Machine-learning estimates, not calculations

When a nearest-neighbor pair of a Co interstitial and a Co_i interstitial in C-type Sc2O3 is calculated with surrogate HSE06 (remark: shallow levels aren't counted), the depth of the +4/+3 level below the CBM is 3.43 eV. When Sr substituting for Hf in the first coordination shell of substitutional Te on the O site in monoclinic HfO2 is calculated with ML-HSE06 (remark: shallow levels aren't counted), the transition level below conduction band (0/-2) is 3.09 eV. We ran ML-estimated HSE06 on a complex of Sr substituting for La and a C atom at an interstitial site in rhombohedral LaAlO3 (remark: shallow levels aren't counted) and found that its CBM-referenced depth of ε(+3/0) is 2.82 eV. When a complex of chlorine in place of one carbon atom and a Cl_C substitution in 4H-SiC (space group P63mc) is calculated with ML-predicted HSE06 (remark: shallow levels aren't counted), the charge transition level (+1/0) below the conduction band minimum is 0.75 eV. When the C_Si-K_Si pair in β-Si3N4 (space group P63/m) is calculated with surrogate HSE06 (remark: shallow levels aren't counted), the distance of the -2/-3 level below the conduction band is 2.87 eV. We ran estimated HSE06 on the C_O-V_Si pair in α-quartz SiO2 (remark: shallow levels aren't counted) and found that its depth of the +1/0 level below the CBM is 3.94 eV. We ran ML-estimated HSE06 on a vacancy of P next to interstitial Cu in zinc-blende GaP (remark: shallow levels aren't counted) and found that its E_C − ε(+2/0) is 1.44 eV. We ran ML-estimated HSE06 on the Cd_Ga-Zn_Ga pair in wurtzite GaN (space group P63mc) (remark: shallow levels aren't counted) and found that its distance of the -1/-2 level below the conduction band is 1.97 eV. We ran estimated HSE06 on the 1NN complex of substitutional Au on the Si site with Ga on the Si sublattice in zinc-blende SiGe (an ordered alloy) (remark: shallow levels aren't counted) and found that its CBM-referenced depth of ε(-1/-2) is 0.47 eV. When C at a site normally held by Al and Cu at an interstitial site on neighbouring sites in corundum (Al2O3) is calculated with ML-HSE06 (remark: shallow levels aren't counted), the transition level below conduction band (+1/0) is 3.95 eV. When As at a site normally held by N as a nearest neighbour of one Ga atom in place of a host Al atom in wurtzite AlN is calculated with ML-HSE06 (remark: shallow levels aren't counted), the +1/0 level below the conduction band minimum is 4.3 eV. We ran ML-predicted HSE06 on a nearest-neighbor pair of Cu substituting for Zr and a Cd_Zr substitution in monoclinic ZrO2 (remark: shallow levels aren't counted) and found that its ε(+1/0) measured down from the conduction band edge is 4.69 eV.